Learned estimates of DFT results for real and hypothetical materials (not first-principles results).

ML-DFT-HSE06 run on RbLiSr2O3 (P42/mnm, No. 136) finished: estimated E_g (with SOC) = 4.09 eV
ML-DFT-r2SCAN run on CaLaRh2Al (Imm2, No. 44) finished: interband ε_2 at 1 eV = 27.9
ML-DFT-HSE06 run on BaCa2AlO4F (I4/mcm, No. 140), V_O defect (remark: further charges may be stable) finished: charge-state transition level (0/-) under the CBM = 0.31 eV
ML-DFT-r2SCAN run on MgSb4 (P41212, No. 92) finished: thin-film piezo coefficient e31f (max.) = 0.059 C m⁻²
ML-DFT-r2SCAN run on TlY(AsO4)2 (I-4m2, No. 119) finished: effective mass of electrons in the (001) plane = 0.39 m₀
ML-DFT-r2SCAN run on Sc5NPt2 (Pbam, No. 55) finished: interband ε_2 at 5 eV = 9.2
ML-DFT-r2SCAN run on CuAuGa3 (I4mm, No. 107) finished: interband ε_2 at 0.5 eV = 63
ML-DFT-r2SCAN run on Sc2NbNi9 (P4/mmm) finished: real part of the dielectric constant at a wavelength of 633 nm = 3.9
ML-DFT-r2SCAN run on NiInBi2 (P-3m1) finished: width of the hyperbolic frequency range = 0.000 eV
ML-DFT-r2SCAN run on CuGe12Si16Sb3 (P1, No. 1) finished: Young's modulus = 130 GPa
ML-DFT-r2SCAN run on Hf2Pd2Pt (P4/mbm, No. 127) finished: vibrational free energy at 298 K = -51 meV/atom
ML-DFT-r2SCAN run on AgAlGe2O6 (C2/c), at 300 K finished: median phonon lifetime (heat-carrying modes) = 1.25 ps
ML-DFT-r2SCAN run on V6Si3TeS13 (Pccm, No. 49) finished: density = 3.47 g/cc
ML-r2SCAN+rVV10 shifted to the HSE06 gap run on AgAu2TaSe4 (P-42m, No. 111) finished: birefringence at a wavelength of 589 nm = 0.122
ML-DFT-r2SCAN run on LaYPdMn (F-43m, No. 216) finished: mean imaginary part of the interband dielectric function from 800 to 2500 nm = 29.7
ML-r2SCAN+rVV10 run on In3Te2Se (I4/mmm, No. 139) finished: ρλ = 13.7 ×10⁻¹⁶ Ω m²
ML-DFT-r2SCAN run on ZrNiPdAl5 (I4mm, No. 107) finished: width of the hyperbolic frequency range = 0.000 eV
ML-DFT-r2SCAN run on RaPtF6 (R-3) finished: hole effective mass in the ab plane = 10.1 m₀
ML-DFT-r2SCAN run on Ta3FeNi2Sb3 (P-3m1) finished: ρλ = 56.1 ×10⁻¹⁶ Ω m²
ML-r2SCAN+rVV10 run on O16H10CdN6S2 (P-1, No. 2) finished: vibrational free energy at 298 K = 141 meV/atom
ML-DFT-r2SCAN run on Y2Cu4AgSi3 (P-4m2) finished: interband ε_2 at 1.5 eV = 16.4
ML-r2SCAN+rVV10 run on MgBi4S7 (C2/m, No. 12) finished: SOC-corrected cohesive energy = 3.08 eV per atom
ML-DFT-r2SCAN run on Ca2PtSc3 (P63/mmc, No. 194) finished: reflectance at a wavelength of 650 nm = 57.2 %
ML-DFT-r2SCAN run on AlGaPt6 (Cmcm, No. 63) finished: formation energy with SOC = -0.54 eV per atom
ML-DFT-r2SCAN run on CaLaBS4(100) slab (C2/m, No. 12) finished: isotropic part of the surface stress tensor (positive for tension) = 0.34 N/m
ML-DFT-r2SCAN run on LaAlF6 (Imma) finished: electronic dipole polarizability = 7.8 Å³ per formula unit
ML-DFT-r2SCAN run on La6PdGa5 (Cmmm, No. 65) finished: ρλ = 25.2 ×10⁻¹⁶ Ω m²
ML-r2SCAN+rVV10 run on SrBi2Ta2O9(100) on a Pr2O2S(01-11) substrate finished: shortest interatomic distance across the interface = 2.16 Å
ML-DFT-r2SCAN run on ZnPPtRh3 (P-6m2) finished: A_U = 0.50
ML-DFT-r2SCAN run on MgScON (P4/mmm, No. 123) finished: hole effective mass in the ab plane = 0.290 m₀
ML-DFT-r2SCAN run on LaCo6Ga6 (P6/mmm, No. 191) finished: worst-axis resistivity scaling figure of merit ρ_0 × λ = 27.7 ×10⁻¹⁶ Ω m²
ML-r2SCAN, against HSE06's band edges run on YPS (P21/c, No. 14), S_i defect finished: ionisation energy of the defect's deepest level with respect to the closer band edge = 2.85 eV